compound & space group & system & functional & remark & result \\
\hline
WIr8Tl & Cmmm & (110) surface & ML-BEEF-vdW, on RPBE's structures & - & energy of adsorption E$_{ad}$ of hydrogen at the BEEF-vdW level -0.47 eV \\
Cu2CdGeTe2S2 & C2 & S on Te's site, in the growth that favours it most & ML-r2SCAN with HSE06 band edges & further charges may be stable & formation energy ΔE$_{f}$ with the Fermi level at the center of the bandgap 0.03 eV \\
barium metavanadate & #62 & - & ML-DFT-HSE06 & without LO-TO splitting & highest optical phonon frequency at Γ 1019 1/cm \\
CaMg5Ga7 & Imm2 & - & ML-DFT-r2SCAN & - & plasma energy 5.64 eV \\
radium gallium hydride RaGaH$_{5}$ & #4 & - & ML-DFT-r2SCAN & - & effective hole mass 1.25 m_e \\
amorphous Zr$_{0.51}$Hf$_{0.39}$Al$_{0.1}$O$_{0.339}$N$_{1.074}$ & - & - & ML-r2SCAN+rVV10 & a learned potential made the glass & mass density (ρ) 7.25 g/cm^3 \\
monolayer h-BN on Nb2CS2 & - & - & ML-r2SCAN+rVV10 with HSE06 band edges & this method failed a lab check & n-type SBH 3.98 eV \\
Zr-Co-Au compound ZrCo$_{2}$Au & #119 & (112)-oriented surface & ML-RPBE & - & RPBE adsorption energy of H -0.59 eV \\